Machine-learning estimates, not calculations

With ML-predicted r²SCAN+rVV10, we obtain for trigonal Sb2Te(0001) on orthorhombic AlTaO4(010) (remark: this method failed a lab check: work of separation) a W_sep of 0.3 J/m^2.
Calculations on B2 VTc(100) on tetragonal PtS(001) with ML-predicted r²SCAN+rVV10 (remark: this method failed a lab check: work of separation) yield a W_sep of 4.4 J/m^2.